Rough figures, taken from calculations and perturbed at random

Q: What does approximate HSE06 give for a complex of indium replacing gallium and arsenic replacing nitrogen in GaN?
A: The pairing energy (positive = bound) for As_N^0 + In_Ga^0 ⇌ (As_N-In_Ga)^0 is -0.15 eV.

Q: What does approximate HSE06 give for a complex of an oxygen vacancy defect and zirconium replacing silicon in alpha-quartz SiO2 (No. 154)?
A: The pairing energy (positive = bound) for EF at midgap is -0.18 eV.

Task: estimate the approximate HSE06 result for Cl on O's site next to N on O's site in α-Al2O3 (R-3c) (remark: Cl_O–N_O(+4) may not be converged; the host may rearrange around Cl_O–N_O(+4)).
Answer: pairing energy (positive = bound) for Cl_O^+ + N_O^3+ ⇌ (Cl_O-N_O)^4+ -0.63 eV

Task: estimate the approximate HSE06 result for Be on Al's site next to Mg on Al's site in wurtzite AlN (P63mc).
Answer: acceptor level (0/-) above Ev 1.12 eV

Task: estimate the approximate HSE06 result for a complex of sulfur replacing oxygen and carbon replacing oxygen in monoclinic HfO2 (No. 14) (remark: a level of C_O–S_O may be missing).
Answer: pairing energy (positive = bound) for C_O^0 + S_O^0 ⇌ (C_O-S_O)^0 2.41 eV

Task: estimate the approximate HSE06 result for a complex of a hydrogen interstitial and a substitutional silver atom in Si.
Answer: pairing energy (positive = bound) for EF at the VBM 0.98 eV

Q: What does approximate HSE06 give for a complex of a silicon vacancy defect and fluorine replacing carbon in 4H-SiC (No. 186)?
A: The donor level (+/0) below Ec is 1.22 eV.

Q: What does approximate HSE06 give for a complex of an oxygen vacancy defect and magnesium replacing gallium in β-Ga2O3?
A: The pairing energy (positive = bound) for Mg_Ga^- + Vac_O^0 ⇌ (Mg_Ga-Vac_O)^- is 0.52 eV.

Q: What does approximate HSE06 give for F on O's site next to N on O's site in HfZrO4 (Pc) (an ordered alloy)?
A: The pairing energy (positive = bound) for F_O^+ + N_O^3+ ⇌ (F_O-N_O)^4+ is -0.37 eV.